# Learned estimates of DFT results (not first-principles results)

- ordered W0.5Mo0.5TeSe (P3m1, #156), (11-20)-oriented surface: ML-r2SCAN meta-GGA surface energy 1.10 J/m²